Ba4As2O (110)/CdF2 (111) / ML-r2SCAN+rVV10 (remark: this method failed a lab check) / work of separation 0.66 J/m2
Fd-3m ZnGa2O4(100) on Fm-3m YSb(100) / ML-r2SCAN+rVV10 (remark: this method failed a lab check) / work of separation 1.82 J/m2
YGe (010)/CuInSe2 (110) / ML-r2SCAN+rVV10 (remark: this method failed a lab check) / work of separation 1.52 J/m2
Dy2O2Te (101)/Y3TaO7 (110) / ML-r2SCAN+rVV10 (remark: this method failed a lab check) / work of separation 1.57 J/m2
MgI2 (0001)/NiSi (111) / ML-r2SCAN+rVV10 (remark: this method failed a lab check) / work of separation 0.43 J/m2
TaSi2 (0001)/YCuS2 (001) / ML-r2SCAN+rVV10 (remark: this method failed a lab check) / work of separation 1.17 J/m2
PtSe2 (0001)/BaSnO3 (110), coincidence cell 3 / ML-r2SCAN+rVV10 (remark: this method failed a lab check) / work of separation 0.37 J/m2
R-3m PtCoO2(0001) on I4/mmm Bi2O2Te(101) / ML-r2SCAN+rVV10 (remark: this method failed a lab check) / work of separation 2.87 J/m2
Sr (0001)/WB2 (0001) / ML-r2SCAN+rVV10 (remark: this method failed a lab check) / work of separation 2.66 J/m2
Pa-3 SrN2O6(100) on Fm-3m Pd(100) / ML-r2SCAN+rVV10 (remark: this method failed a lab check) / work of separation 0.74 J/m2
monoclinic HfZrO4 (001) [ferroelectric hafnia (100)]/SrAs (10-10) / ML-r2SCAN+rVV10 (remark: this method failed a lab check) / work of separation 1.41 J/m2
ScGe2 (010)/AgScO2 (0001) / ML-r2SCAN+rVV10 (remark: this method failed a lab check) / work of separation 2.09 J/m2
Sr2NBr (10-14)/SrTa2O6 (101) / ML-r2SCAN+rVV10 (remark: this method failed a lab check) / work of separation 1.28 J/m2
HoNiSb (110)/BaF2 (111), coincidence cell 3 / ML-r2SCAN+rVV10 (remark: this method failed a lab check) / work of separation 0.88 J/m2
Cu2GeSe3 (010)/YNiSb (110) / ML-r2SCAN+rVV10 (remark: this method failed a lab check) / work of separation 1.51 J/m2
LiCl (100)/monoclinic ZrO2 (111) / ML-r2SCAN+rVV10 (remark: this method failed a lab check) / work of separation 0.65 J/m2
MnPd (001)/AlSb (100), coincidence cell 2 / ML-r2SCAN+rVV10 (remark: this method failed a lab check) / work of separation 2.35 J/m2
ZnTe (110)/HfGeTe4 (010) / ML-r2SCAN+rVV10 (remark: this method failed a lab check) / work of separation 0.20 J/m2
TiIr3 (100)/BP (110) / ML-r2SCAN+rVV10 (remark: this method failed a lab check) / work of separation 4.28 J/m2
Cmcm ZrGe2(010) on Fm-3m BaSe(100) / ML-r2SCAN+rVV10 (remark: this method failed a lab check) / work of separation 0.85 J/m2
Pt (100)/Ba2ZnBi2 (010) / ML-r2SCAN+rVV10 (remark: this method failed a lab check) / work of separation 2.28 J/m2
TaIr3 (110)/V2AlC (0001) / ML-r2SCAN+rVV10 (remark: this method failed a lab check) / work of separation 5.85 J/m2
MnPS3 (001)/CaF2 (111) / ML-r2SCAN+rVV10 (remark: this method failed a lab check) / work of separation 0.25 J/m2
Fm-3m PbS(111) on Pnma SnSe(100) / ML-r2SCAN+rVV10 (remark: this method failed a lab check) / work of separation 0.34 J/m2